- GaVO4 (Imma): ML-r2SCAN+U estimated E_gap 2.5 eV
- Na3Sr3Al4N7(011) surface (P21212): ML-DFT (r2SCAN) specific surface energy 1.1 J/m^2